Estimated by a model fitted to DFT

According to ML-estimated r2SCAN+rVV10, orthorhombic Ti3B4(001) on top of cubic Si(111) (remark: this method failed a lab check: work of separation) has a work of separation (WoS) of 3.3 J/m².
At the ML-estimated r2SCAN+rVV10 level, CuZn(110) on top of Sr-terminated SrVO3(001) (remark: this method has passed no lab check, and failed one on pairs that react) shows an interfacial cleavage energy of 1 J/m².
According to ML-estimated r2SCAN+rVV10, tetragonal Hf5Te4(110) on top of hexagonal CaP(10-10) (remark: this method failed a lab check: work of separation) has a work of separation (WoS) of 1.6 J/m².
According to ML-estimated r2SCAN+rVV10, Cmcm NiB(111) on P63/mmc Pt2Si3(10-10) has a work of separation (WoS) of 2.2 J/m².
According to ML-estimated r2SCAN+rVV10, fcc Ag(100) on top of cubic NbO(110) has a work of separation (WoS) of 1.4 J/m².
According to ML-estimated r2SCAN+rVV10, I41/a CaZnF4(001) on P21/m Zn3Mo2O9(001) has a work of separation (WoS) of 0.9 J/m².
According to ML-estimated r2SCAN+rVV10, AgMg(110) on top of WB(112) (remark: this method has passed no lab check, and failed one on pairs that react) has an interfacial cleavage energy of 2.5 J/m².
At the ML-estimated r2SCAN+rVV10 level, AuCu3-type TmIn3(100) on top of cubic YSb(100) shows a work of separation (WoS) of 1.6 J/m².
According to ML-estimated r2SCAN+rVV10, fcc Cu(100) on top of α-Pt2Si(112) has a work of separation (WoS) of 3.2 J/m².
According to ML-estimated r2SCAN+rVV10, monoclinic Pt6Si5(001) on top of cubic SrO(100) (remark: this method failed a lab check: work of separation) has a work of separation (WoS) of 1.5 J/m².
According to ML-estimated r2SCAN+rVV10, TiSi2(001) [Fddd] on top of tetragonal Ba2Nb5O9(001) has a work of separation (WoS) of 1.8 J/m².
At the ML-estimated r2SCAN+rVV10 level, hexagonal TaB2(10-11) on top of half-Heusler YPtSb(110) (remark: this method failed a lab check: work of separation) shows a work of separation (WoS) of 1.9 J/m².
At the ML-estimated r2SCAN+rVV10 level, cubic SnTe(110) on top of orthorhombic Sr2PdO3(001) shows a work of separation (WoS) of 0.4 J/m².
At the ML-estimated r2SCAN+rVV10 level, hexagonal Tm(10-11) on top of cubic RhSi(100) shows a work of separation (WoS) of 3.7 J/m².
According to ML-estimated r2SCAN+rVV10, pyrochlore La2Sn2O7(100) on top of tetragonal BiOF(001) has a work of separation (WoS) of 0.8 J/m².
At the ML-estimated r2SCAN+rVV10 level, hexagonal NdGa2(10-12) on top of tetragonal Zr2Si(211) shows a work of separation (WoS) of 2.7 J/m².
According to ML-estimated r2SCAN+rVV10, tetragonal CuAlS2(101) on top of half-Heusler LiZnP(110) has a work of separation (WoS) of 1 J/m².
According to ML-estimated r2SCAN+rVV10, monoclinic ScTaO4(110) on top of half-Heusler LiAlSi(110) has a work of separation (WoS) of 0.9 J/m².
According to ML-estimated r2SCAN+rVV10, P63/mmc Cd(10-11) on P63/mmc Ti3Al(10-10) has a work of separation (WoS) of 2.7 J/m².
At the ML-estimated r2SCAN+rVV10 level, rhombohedral NaInSe2(10-14) on top of spinel Mg2GeO4(110) shows a work of separation (WoS) of 1.1 J/m².
At the ML-estimated r2SCAN+rVV10 level, hexagonal Pt2Si3(0001) on top of cubic ZrRu(110) shows a work of separation (WoS) of 4 J/m².
According to ML-estimated r2SCAN+rVV10, orthorhombic Zr3AlN(021) on top of CsCl-type PrCd(100) has a work of separation (WoS) of 2.5 J/m².
According to ML-estimated r2SCAN+rVV10, hexagonal Pt2B(10-10) on top of cubic LaB6(111) has a work of separation (WoS) of 2.5 J/m².
At the ML-estimated r2SCAN+rVV10 level, marcasite-type CuSe2(010) on top of hexagonal BaAg5(11-21) shows a work of separation (WoS) of 1.6 J/m².